# Neural-network predictions for real and hypothetical materials (not simulated directly)

compound & space group & system & theory & result \\
\hline
In$_{7}$Co$_{8}$(001) & I4/mmm & - & ML-r2SCAN & E$_{ads}$ of CO (r2SCAN) -0.84 eV \\
W$_{4}$As$_{3}$(101) & C2/m & - & ML-RPBE & hydrogen adsorption energy calculated with the RPBE functional -0.36 eV \\
Mg3CdTe4 & P-4m2 & (001) surface & an ML model of the study of adsorption in HSE06+D4 (starting from r²SCAN+rVV10's structures) & O* adsorption energy ΔE$_{ads}$ (hybrid DFT, HSE06+D4) 1.55 eV \\
SnCdLi$_{2}$Se$_{2}$S$_{2}$(001) & C2 & - & ML-RPBE & ΔE_OH* (RPBE) 0.91 eV \\
Ti7Al45 & C2/m & (20-1) surface & an ML model of the study of adsorption in HSE06 (starting from r²SCAN's structures) & HSE06 ΔE$_{ads}$(H) -0.44 eV \\
HgCd$_{2}$Te$_{3}$(021) & Cc & - & an ML model of the study of adsorption in HSE06+D4 (starting from r²SCAN+rVV10's structures) & ΔE$_{ads}$(CO) at the HSE06-D4 level -0.24 eV \\
Ir$_{5}$Au(131) & Cmmm & - & an ML model of the study of adsorption in HSE06+D4 (starting from r²SCAN's structures) & H* adsorption energy ΔE$_{ads}$ (hybrid DFT, HSE06+D4) -0.74 eV \\
Zn$_{4}$VZr(100) & I$\bar{4}$m2 & - & an ML model of the study of adsorption in HSE06+D4 (starting from r²SCAN's structures) & N* adsorption energy ΔE$_{ads}$ (hybrid DFT, HSE06+D4) -2.05 eV \\